Properties predicted by machine learning for real and hypothetical materials:

ML-r²SCAN gives the neutral point defect V_Au in Sr10YAg3RhAu17 [P4mm, no. 99] a change in net magnetic moment per vacancy of 0.003 μ_B. ML-r²SCAN predicts that the neutral point defect V_O in MgTi3NiO7 [P2_1, no. 4] has a change in net magnetic moment per vacancy of 0.006 μ_B. ML-r²SCAN predicts that the neutral point defect V_C in TaWC2 [P-6m2, no. 187] has a change in net magnetic moment per vacancy of -0.003 μ_B. ML-r2SCAN+rVV10 gives a neutral B vacancy in Rb2HgB9Se9 [P-1] a change in net magnetic moment per vacancy of 0.933 μ_B. ML-r²SCAN gives the neutral point defect V_O in BaDyTmO4 [P6_3/m, no. 176] (remark: 4f moments left out) a change in net magnetic moment per vacancy of 0.003 μ_B. ML-r²SCAN gives a neutral O vacancy in YSc6AlO12 [Ia-3] a change in net magnetic moment per vacancy of 0.000 μ_B. ML-r²SCAN predicts that the neutral point defect V_Mo in MoCo3FeAl5 [R3m, no. 160] has a change in net magnetic moment per vacancy of 0.024 μ_B. ML-HSE gives the neutral point defect V_S in Sc2GaSiS4 [P-3m1, no. 164] a change in net magnetic moment per vacancy of 0.001 μ_B. ML-r²SCAN predicts that the neutral point defect V_Re in TiAgRe2 [Fm-3m, no. 225] has a change in net magnetic moment per vacancy of -0.004 μ_B. ML-r2SCAN+U predicts that a neutral O vacancy in CdNiFe4O8 [R3m] has a change in net magnetic moment per vacancy of -0.071 μ_B. ML-r²SCAN predicts that the neutral point defect V_N in Mg2Cr3N5 [Cmc2_1, no. 36] has a change in net magnetic moment per vacancy of 1.115 μ_B. ML-r²SCAN gives the neutral point defect V_Cu in MgCuSe2SiAs5 [P1, no. 1] a change in net magnetic moment per vacancy of 0.000 μ_B. ML-r²SCAN gives the neutral point defect V_N in Ca2PaN3 [C2/m, no. 12] a change in net magnetic moment per vacancy of 0.018 μ_B. ML-r2SCAN+rVV10 predicts that a neutral S vacancy in Rb2Na2TeS [P4mm] has a change in net magnetic moment per vacancy of 0.002 μ_B. ML-r²SCAN predicts that the neutral point defect V_O in La2Cu6Mn7TaO24 [R-3, no. 148] has a change in net magnetic moment per vacancy of 1.970 μ_B. ML-r²SCAN predicts that the neutral point defect V_In in Ti2InC MAX phase has a change in net magnetic moment per vacancy of 0.003 μ_B.